| Compound | Space group | Case | Functional | Antisite pair formation energy (nearby sites) [eV] |
|---|---|---|---|---|
| Sn8Sc7YB16 | P3m1 | B–Sc exchange defect, charge: 0 | ML-r2SCAN | 5.4 |
| Mn2Ti2GeN | R-3m | Ge–Ti exchange defect, charge: 0 | ML-r2SCAN | 3.1 |
| NiMgCa | Cmm2 | Mg–Ca exchange defect, charge: 0 | ML-r2SCAN | 0.8 |
| Rh3Pt18Cr3NbY3 | Pm | Pt–Nb exchange defect, charge: 0 | ML-r2SCAN | 1.0 |
| Fe3MnB8 | Pm | Mn–B exchange defect, charge: 0 | ML-r2SCAN | 3.6 |
| In3LaO6 | C2 | La–In exchange defect, charge: 0 | ML-r2SCAN | 0.5 |
| PbGd2O6 | C2/c | Gd–Pb exchange defect, charge: 0 | ML-r2SCAN | 1.3 |
| ZrSe5 | Cmcm | Se–Zr exchange defect, charge: 0 | ML-r2SCAN+rVV10 | 2.7 |